# Properties predicted by machine learning for real and hypothetical materials

Formula & Space group & Case & Functional & E_f [eV] \\
\hline
CuIn2AsTe2 & I-4m2 & neutral Cu vacancy, Cu-rich & ML-r2SCAN+rVV10 & 0.2 \\
Tb2LuO2 & I4/mmm & neutral missing lutetium atom, Lu-rich & ML-r²SCAN & 2.1 \\
CaMnO2 & R-3m & neutral missing oxygen atom, O-rich & ML-r2SCAN+U & 6.3 \\
AlZn4As3Se5 & Cmmm & neutral missing selenium atom, Se-rich & ML-r²SCAN & 3.0 \\
La8CoPdPt2 & P2/m & neutral missing cobalt atom, Co-rich & ML-r²SCAN & 0.7 \\
BaPdSi & P213 & neutral Pd vacancy, Pd-rich & ML-r²SCAN & 2.6 \\
MgSn2B2O8 & P-1 & neutral missing oxygen atom, O-rich & ML-r²SCAN & 4.2 \\
Sr2ZrO4 & P21/c & neutral missing zirconium atom, Zr-rich & ML-r²SCAN & 14.8 \\